Estimated by a model fitted to DFT

Sr3BiN(110) (Pm-3m) with a Ti2GaN(0001) (P63/mmc) overlayer / surrogate r²SCAN+rVV10 (remark: this method failed a lab check: work of separation) / work of separation: 1.17 J/m²
KCl(100) (Fm-3m) with an Au(110) (Fm-3m) overlayer / surrogate r²SCAN+rVV10 (remark: this method failed a lab check: work of separation) / work of separation: 0.42 J/m²
MgSe(100) (Fm-3m) with a Pt2Si(100) (I4/mmm) overlayer / surrogate r²SCAN+rVV10 (remark: this method failed a lab check: work of separation) / work of separation: 0.86 J/m²
Tc(10-10) (P63/mmc) with a LuMg(111) (Pm-3m) overlayer / surrogate r²SCAN+rVV10 / work of separation: 3.98 J/m²
AuSn4(010) (Ccce) with a MoP(0001) (P-6m2) overlayer / surrogate r²SCAN+rVV10 / work of separation: 3.37 J/m²
TiGa3(101) (I4/mmm) with a SmRh(111) (Pm-3m) overlayer / surrogate r²SCAN+rVV10 / work of separation: 3.46 J/m²
GeSe(100) (Pnma) with a ScRh3(100) (Pm-3m) overlayer / surrogate r²SCAN+rVV10 (remark: this method failed a lab check: work of separation) / work of separation: 2.42 J/m²
Cs2S(100) (Pnma) with a NbRh3(100) (Pm-3m) overlayer / surrogate r²SCAN+rVV10 (remark: this method failed a lab check: work of separation) / work of separation: 0.65 J/m²
CrB4(100) (Pnnm) with a Co2Al9(001) (P21/c) overlayer / surrogate r²SCAN+rVV10 / work of separation: 4.51 J/m²
Si2CN4(100) (Aea2) with a Cs2P3(001) (Fmmm) overlayer / surrogate r²SCAN+rVV10 / work of separation: 0.3 J/m²
Pm-3n V3Sb(111) on P-3m1 Sc2C(0001) / surrogate r²SCAN+rVV10 / work of separation: 2.71 J/m²
C2/m TaSb2(001) on Pnma NiGe(001) / surrogate r²SCAN+rVV10 / work of separation: 2.7 J/m²